Estimates for ideal, clean interfaces

| crystal | method | remark | work of separation [J/m²] |
|---|---|---|---|
| Pm-3m TbMg (100)/Pm-3m BaSnO$_{3}$ (100) interface | surrogate r2SCAN+rVV10 | this method failed a lab check: work of separation | 3.78 |
| P6$_{3}$mc BeO (11-20)/R3m Ga$_{3}$PO$_{7}$ (11-20) interface | surrogate r2SCAN+rVV10 | - | 1.65 |
| I4/mmm Ca$_{4}$P$_{2}$O (110)/C2/c GdNbO$_{4}$ (22-1) interface | surrogate r2SCAN+rVV10 | - | 0.9 |
| P6$_{3}$/mcm Sc$_{5}$Si$_{3}$ (0001)/Fm-3m RaF$_{2}$ (111) interface | surrogate r2SCAN+rVV10 | this method failed a lab check: work of separation | 1.4 |
| SiO$_{2}$ (100) (rutile type)–Li (110) interface | surrogate r2SCAN+rVV10 | this method failed a lab check: a work of adhesion's change between two substrates | 1.06 |
| Fd-3m HfMo$_{2}$ (110)/Pm-3n Nb$_{3}$Ge (100) interface | surrogate r2SCAN+rVV10 | - | 4.78 |
| P-6m2 MoP (0001)/R-3c IrF$_{3}$ (0001) interface | surrogate r2SCAN+rVV10 | this method failed a lab check: work of separation | 4.09 |
| Pnma ZrGe (001)/P-3m1 Sb$_{2}$Te (0001) interface | surrogate r2SCAN+rVV10 | - | 0.92 |
| I4/mmm Pt$_{2}$Si (100)/Pnma TiSi (001) interface | surrogate r2SCAN+rVV10 | - | 2.94 |
| P6$_{3}$/mcm Zr$_{5}$Si$_{3}$ (10-10)/P4/nmm SrTiN$_{2}$ (001) interface | surrogate r2SCAN+rVV10 | this method failed a lab check: work of separation | 1.84 |
| BN (110) (zinc blende type)–TiAl (101) interface | surrogate r2SCAN+rVV10 | this method failed its lab check | 2.31 |
| TiSi$_{2}$ (010) (C54 type)–La (001) interface | surrogate r2SCAN+rVV10 | this method has passed no lab check, and failed one on pairs that react | 2.79 |
| P6$_{3}$/mmc Zr (0001)/I4$_{1}$/amd Sn (101) interface | surrogate r2SCAN+rVV10 | - | 3.1 |
| P63/mmc Re(0001) on F-43m AlP(110) | surrogate r2SCAN+rVV10 | this method failed a lab check: work of separation | 2.83 |
| Pm-3m TiRu(100) on I4/m Hf5Te4(110) | surrogate r2SCAN+rVV10 | - | 2.74 |
| P4$_{2}$/mnm CoF$_{2}$ (100)/P2$_{1}$2$_{1}$2$_{1}$ BeO$_{2}$H$_{2}$ (001) interface | surrogate r2SCAN+rVV10 | - | 1.13 |
| Pn-3m Cu2O(110) on P-43n Ag3PO4(110) | surrogate r2SCAN+rVV10 | - | 1.75 |
| Pm-3m YMg (110)/P6$_{3}$/mmc MoS$_{2}$ (0001) interface | surrogate r2SCAN+rVV10 | this method failed a lab check: work of separation | 1.37 |
| CuAu(101) on Zr-ended CaZrO3(010) (orthorhombic perovskite structure) | surrogate r2SCAN+rVV10 | this method failed a lab check: a work of adhesion's change between two substrates | 1.18 |
| Fm-3m LaSb(100) on Imm2 SrSi6N8(100) | surrogate r2SCAN+rVV10 | this method failed a lab check: work of separation | 1.99 |
| P4/mbm Hf$_{3}$Ge$_{2}$ (110)/Fm-3m Pd (111) interface | surrogate r2SCAN+rVV10 | - | 4.71 |
| Fm-3m HfO$_{2}$ (111)/F-43m AlP (110) interface | surrogate r2SCAN+rVV10 | - | 1.33 |
| α-MoB-type MoB (112)–V (110) interface | surrogate r2SCAN+rVV10 | this method has passed no lab check, and failed one on pairs that react | 5.38 |
| P2$_{1}$2$_{1}$2$_{1}$ ZnO$_{2}$H$_{2}$ (010)/R-3m Ba$_{2}$PCl (0001) interface | surrogate r2SCAN+rVV10 | - | 0.89 |